Surrogate-model predictions

Crystal; Space group; Case; Theory; Remark; Result
θ-aluminium oxide; -; Zr diffusing interstitially, q=0; ML-predicted HSE06 hybrid DFT; -; migration barrier 0.91 eV
HfZrO4; Pc; Ca on Hf's site next to Mg on Hf's site, an ordered alloy; ML-predicted HSE06 hybrid DFT; shallow levels aren't counted; E_CBM - E(+1/0) 4.92 eV
cubic yttrium(III) oxide; -; vanadium interstitial defect neighboring a vacancy on the O sublattice; ML-HSE06 hybrid DFT; -; pair binding energy for (V_O-vanadiumᵢ)⁺¹ formed from V_O⁰ + vanadiumᵢ⁺¹ (energy released on pairing) 0.92 eV
baddeleyite-type hafnium dioxide; -; nearest-neighbor Cd_Hf–C_O pair; ML-predicted HSE06 hybrid DFT; -; pair binding energy for (C_O-Cd_Hf)⁻⁴ formed from C_O⁻² + Cd_Hf⁻² (energy released on pairing) -1.04 eV
cubic boron monoarsenide; -; nearest-neighbor Zr_B–Li_B pair; ML-predicted HSE06 hybrid DFT; -; pair binding energy for neutral defects (energy released on pairing) 2.15 eV
c-elemental silicon; -; vanadium interstitial defect neighboring a native Si interstitial; ML-predicted HSE06 hybrid DFT; shallow levels aren't counted; E(0/−1) - E_VBM 1.1 eV
tetragonal zirconium oxide; -; vacancy-assisted diffusion of substitutional As on O sites, q=+1; ML-predicted r2SCAN meta-GGA; -; migration barrier 2.08 eV
α-gallium(III) nitride; -; nearest-neighbor Na_Ga–K_Ga pair; ML-HSE06 hybrid DFT; -; pair binding energy for (K_Ga-Na_Ga)⁻² formed from K_Ga⁰ + Na_Ga⁻² (energy released on pairing) 0.8 eV
zinc blende gallium(III) arsenide; -; vacancy-assisted diffusion of substitutional C on As sites, q=0; ML-r2SCAN meta-GGA; -; migration barrier 2.54 eV
anatase titania; -; nearest-neighbor Coᵢ–N_O pair; ML-HSE06 hybrid DFT; -; pair binding energy for (N_O-Coᵢ)⁺⁷ formed from N_O⁺⁵ + Coᵢ⁺² (energy released on pairing) -0.99 eV
rutile stannic oxide; -; nearest-neighbor Cuᵢ–In_Sn pair; ML-estimated HSE06 hybrid DFT; -; pair binding energy for (In_Sn-Cuᵢ)⁺² formed from In_Sn⁰ + Cuᵢ⁺² (energy released on pairing) 1.18 eV
InGaZnO₄ (indium gallium zinc oxide); No. 10; nearest-neighbor Fe_In–As_In pair, modeled as an ordered alloy; ML-estimated HSE06 hybrid DFT; shallow levels aren't counted; E(+2/+1) - E_VBM 1.92 eV
zinc blende ZnTe; -; vanadium diffusing interstitially, q=+2; ML-predicted r2SCAN meta-GGA; -; migration barrier 1.24 eV
4H-SiC; P63mc; Pd on Si's site next to interstitial F; ML-estimated HSE06 hybrid DFT; shallow levels aren't counted; E(−1/−2) - E_VBM 1.86 eV
rhombohedral lanthanum aluminum oxide; No. 167; nearest-neighbor Si_Al–C_O pair; estimated HSE06 hybrid DFT; shallow levels aren't counted; E(+1/0) - E_VBM 2.77 eV
β-Si3N4; P63/m; Be on Si's site next to a vacancy of Si; ML-predicted HSE06 hybrid DFT; -; pair binding energy for (Be_Si-V_Si)⁻⁶ formed from Be_Si⁻² + V_Si⁻⁴ (energy released on pairing) -2.83 eV
β-gallia; -; nearest-neighbor Mg_Ga–B_Ga pair; ML-HSE06 hybrid DFT; -; pair binding energy for neutral defects (energy released on pairing) 0.54 eV
hafnon (hafnium orthosilicate); -; nearest-neighbor Nᵢ–Zn_Hf pair; ML-HSE06 hybrid DFT; -; pair binding energy for (Zn_Hf-Nᵢ)⁺² formed from Zn_Hf⁰ + Nᵢ⁺² (energy released on pairing) 2.83 eV
cubic indium sesquioxide; -; nearest-neighbor Hᵢ–Cuᵢ pair; ML-HSE06 hybrid DFT; -; pair binding energy for Fermi level at the host's own trapped hole's level (energy released on pairing) -0.72 eV
wurtzite zinc(II) oxide; -; nearest-neighbor Cuᵢ–Cuᵢ pair; ML-HSE06 hybrid DFT; shallow levels aren't counted; E_CBM - E(+4/+3) 2.22 eV
hexagonal boron nitride; -; nearest-neighbor Sb_B–C_B pair; ML-HSE06 hybrid DFT; shallow levels aren't counted; E(+1/0) - E_VBM 3.65 eV
tetragonal stannous oxide; -; S diffusing interstitially, q=0; ML-estimated HSE06 hybrid DFT; -; migration barrier 0.9 eV
germanium-I; -; nearest-neighbor Pd_Ge–O_Ge pair; ML-HSE06 hybrid DFT; -; pair binding energy for neutral defects (energy released on pairing) 1.73 eV
low quartz (silicon dioxide); -; nearest-neighbor Re_Si–P_O pair; ML-predicted HSE06 hybrid DFT; -; pair binding energy for Fermi level in the middle of the gap (energy released on pairing) 2.61 eV